Machine-learned estimates follow: all values approximate what the named method would give, and none is a calculation or measurement. Some random noise has been added.

In ML-r2SCAN+rVV10, the relaxed work of separation (impurity left on the energetically preferred surface) associated with Cr(110) on VN(110) (rock salt structure) with manganese at an areal density of 11.3 nm^-2 between them (remark: this method has passed no lab check, and failed one on pairs that react) is 4.32 J m-2.
Within the ML-HSE06 hybrid DFT approximation, the binding energy (positive if they attract) (between neutral defects) for Li on Si's site next to interstitial Hf in zinc-blende SiGe (F-43m, an ordered alloy) takes the value about 2.6 eV.
In this work, the interfacial dopant segregation energy for one chromium atom in an interstitial position at an interface site in the AuCu₃ (relaxed from COD 9013496)/Si(001) stack (remark: an idealized interface) at the ML-r2SCAN meta-GGA level is -1.28 eV.
Q: What is the ML-r2SCAN meta-GGA energy of segregation (dopant at the optimal interface site minus dopant in the semiconductor) for an interstitial sodium atom placed at the NiSb (NiAs type)-on-SiGe(001) interface (remark: an idealized interface)? A: -2.0 eV.
According to ML-HSE06 hybrid DFT, the pair binding energy for neutral defects (positive means attraction) for Zr on In's site next to interstitial O in zinc-blende InP (F-43m) equals about 2.2 eV.
Going by ML-r2SCAN meta-GGA, the interface segregation energy (lowest-energy interface site minus semiconductor bulk site) for an interface between Hf₅Si₃ and Ge(111) containing interstitial nickel (remark: an idealized interface) should be about -1.9 eV.
At the ML-r2SCAN meta-GGA level, the dopant segregation energy (best interface site relative to the semiconductor interior, negative if the interface is preferred) for tellurium substituting for Si at the interface between PdSn₃ (relaxed from COD 1536193) and SiGe(001) (remark: an idealized interface) is about -1.7 eV.
Based on ML-HSE06 hybrid DFT, the complex binding energy (sum of the two neutral formation energies minus that of the neutral pair) for one zinc atom in place of a host Mo atom in the first coordination shell of a single iron adatom in monolayer MoSe₂ is estimated at 2.8 eV.
Q: What is the ML-r2SCAN meta-GGA interfacial work of separation (both surfaces relaxed, impurity retained by the one that binds it more strongly) for Fe(110) bonded to MgSiN₂(100) (β-NaFeO2 structure) with 7.8 atoms/nm² of oxygen in between (remark: not checked against measurements)? A: 0.9 J m-2.
ML-HSE06 hybrid DFT predicts the pair binding energy (positive = bound) for neutral defects for the Ga_Si–S_i center in sinoite (disilicon dinitride oxide) to be 2.0 eV.
Within ML-r2SCAN meta-GGA, the segregation energy per atom (most stable interface position minus a position inside the semiconductor) for one phosphorus atom in place of a host Si atom at the interface between Er and SiGe(001) (remark: an idealized interface) comes to -2.7 eV.
Turning to the Al₃Sc(111)/B-terminated HfB₂(0001) (aluminium diboride structure) interface with a sheet density of 1.3e15 hydrogen atoms per cm² (remark: this method has passed no lab check, and failed one on pairs that react), the ML-r2SCAN+rVV10 relaxed interfacial work of separation amounts to 1.3 J m-2.
Result for substitutional barium next to substitutional beryllium (BaSi–BeSi) in Si (elemental silicon), ML-HSE06 hybrid DFT level, complex binding energy for neutral defects (positive means attraction): 1.9 eV.
As for Ga on Ge's site next to O on Ge's site in diamond-cubic Ge (Fd-3m), the binding energy (positive if they attract) (between neutral defects) with ML-HSE06 hybrid DFT comes out at 1.04 eV.
The ML-r2SCAN+rVV10 value of the work of separation (relaxed separated slabs minus the joined interface, per unit area, with the impurity on its preferred side) for Sb(0001) on C-terminated W₂C(110) (ζ-Fe2N structure) with carbon at a dose of 9.2e14 cm^-2 between them (remark: this method has passed no lab check, and failed one on pairs that react) is 0.3 J m-2.
